Machine-learning estimates, not calculations

## β-Ga2O3 (No. 12), interstitial copper next to interstitial copper
ML-predicted HSE06 hybrid DFT results
remark: shallow levels aren't counted
trap level Et − Ev (+3/+2): 1.54 eV

## h-BN (No. 194), gallium substituting for nitrogen next to interstitial hydrogen
estimated HSE06 hybrid DFT results
pairing energy for (Ga(N)-H(i)) (q = +2) formed from Ga(N) (q = +1) + H(i) (q = +1) (isolated defects minus complex): 0.62 eV

## zinc-blende InP (F-43m), Cu on In's site next to Mg on In's site
surrogate HSE06 hybrid DFT results
pairing energy for (Cu(In)-Mg(In)) (q = -1) formed from Cu(In) (q = 0) + Mg(In) (q = -1) (isolated defects minus complex): 0.11 eV

## Si, sulfur on a lattice site next to interstitial vanadium
ML-predicted HSE06 hybrid DFT results
remark: shallow levels aren't counted
trap level Et − Ev (+1/0): 0.92 eV

## HfZrO4 (Pc), Sr on Hf's site next to W on Hf's site, an ordered alloy
estimated HSE06 hybrid DFT results
pairing energy for neutral defects (isolated defects minus complex): 5.05 eV

## AlAs, chlorine–vacancy pair moving on the arsenic sublattice, charge state +3
ML-estimated r2SCAN meta-GGA results
migration barrier: 2.41 eV

## bixbyite In2O3, carbon substituting for indium next to titanium substituting for indium
ML-estimated HSE06 hybrid DFT results
remark: shallow levels aren't counted
trap level Et − Ev (+3/+2): 0.22 eV

## tetragonal ZrO2 (No. 137), arsenic–vacancy pair moving on the oxygen sublattice, charge state -1
ML-estimated r2SCAN meta-GGA results
migration barrier: 3.56 eV

## anatase TiO2 (No. 141), diffusion of interstitial tungsten, charge state +2
estimated r2SCAN meta-GGA results
migration barrier: 1.76 eV

## monoclinic HfO2 (P21/c), La on Hf's site next to interstitial N
ML-predicted HSE06 hybrid DFT results
pairing energy for (La(Hf)-N(i)) (q = +1) formed from La(Hf) (q = -1) + N(i) (q = +2) (isolated defects minus complex): 0.92 eV

## ordered zincblende Si0.5Ge0.5 (No. 216), diffusion of interstitial nickel, charge state 0
ML-estimated r2SCAN meta-GGA results
migration barrier: 0.47 eV

## ZnSe, diffusion of interstitial rhenium, charge state +2
estimated r2SCAN meta-GGA results
migration barrier: 1.06 eV

## GaP, diffusion of interstitial ruthenium, charge state +3
surrogate r2SCAN meta-GGA results
migration barrier: 1.43 eV

## alpha-Al2O3 (R-3c), C on O's site next to interstitial Be
ML-HSE06 hybrid DFT results
remark: shallow levels aren't counted
trap level Et − Ev (+2/+1): 2.2 eV

## zincblende BAs, barium substituting for boron next to an arsenic vacancy
surrogate HSE06 hybrid DFT results
pairing energy for neutral defects (isolated defects minus complex): 3.73 eV

## zircon-type ZrSiO4, calcium substituting for zirconium next to cadmium substituting for silicon
ML-HSE06 hybrid DFT results
pairing energy for Fermi energy at mid-gap (isolated defects minus complex): -1.37 eV

## 4H-SiC (No. 186), aluminum substituting for silicon next to platinum substituting for silicon
estimated HSE06 hybrid DFT results
remark: shallow levels aren't counted
trap level Et − Ev (+1/0): 0.33 eV

## BeO (P63mc), S migration by the vacancy mechanism, wurtzite, on O's site, paired with a vacancy of O, charge +2
ML-HSE06 hybrid DFT results
migration barrier: 2.59 eV

## molybdenite (MoS2) (No. 194), titanium substituting for molybdenum next to interstitial oxygen
ML-predicted HSE06 hybrid DFT results
remark: shallow levels aren't counted
trap depth Ec − Et (-1/-2): 0.67 eV

## rhombohedral LaAlO3 (R-3c), In on La's site next to a vacancy of O
ML-predicted HSE06 hybrid DFT results
remark: shallow levels aren't counted
trap level Et − Ev (+1/0): 3.67 eV

## MgO (Fm-3m), N on O's site next to interstitial Li
surrogate HSE06 hybrid DFT results
remark: shallow levels aren't counted
trap level Et − Ev (+4/+2): 0.06 eV

## GaSb (F-43m), P migration by the interstitial mechanism, zinc-blende, charge +1
ML-r2SCAN meta-GGA results
migration barrier: 0.6 eV

## AlN, arsenic substituting for nitrogen next to manganese substituting for aluminum
estimated HSE06 hybrid DFT results
pairing energy for Fermi energy at the valence band edge (isolated defects minus complex): -0.39 eV

## 2H-WS2 (No. 194), molybdenum substituting for tungsten next to strontium substituting for tungsten
surrogate HSE06 hybrid DFT results
pairing energy for (Mo(W)-Sr(W)) (q = -1) formed from Mo(W) (q = 0) + Sr(W) (q = -1) (isolated defects minus complex): 0.03 eV

## wurtzite ZnO (P63mc), Ca on Zn's site next to Mg on Zn's site
ML-predicted HSE06 hybrid DFT results
pairing energy for Fermi energy at mid-gap (isolated defects minus complex): -0.02 eV

## cubic C (No. 227), silver on a lattice site next to scandium on a lattice site
estimated HSE06 hybrid DFT results
pairing energy for (Ag(C)-Sc(C)) (q = +1) formed from Ag(C) (q = +1) + Sc(C) (q = 0) (isolated defects minus complex): 6.11 eV

## cubic CaF2, gallium substituting for calcium next to titanium substituting for calcium
ML-HSE06 hybrid DFT results
remark: shallow levels aren't counted
trap level Et − Ev (+1/-1): 7.16 eV

## hexagonal La2O3 (P-3m1), Sc on La's site next to a vacancy of O
ML-predicted HSE06 hybrid DFT results
remark: shallow levels aren't counted
trap level Et − Ev (+1/0): 4.29 eV

## GaN (P63mc), S migration by the interstitial mechanism, wurtzite, charge +2
ML-r2SCAN meta-GGA results
migration barrier: 1.31 eV

## β-Si3N4 (No. 176), diffusion of interstitial chromium, charge state 0
estimated r2SCAN meta-GGA results
migration barrier: 0.42 eV

## Sc2O3 (Ia-3), Fe migration by the vacancy mechanism, bixbyite, on Sc's site, paired with a vacancy of Sc, charge -3
surrogate r2SCAN meta-GGA results
migration barrier: 2.2 eV

## CdTe, fluorine substituting for tellurium next to a tellurium vacancy
ML-HSE06 hybrid DFT results
pairing energy for (F(Te)-V(Te)) (q = -1) formed from F(Te) (q = -1) + V(Te) (q = 0) (isolated defects minus complex): 0.48 eV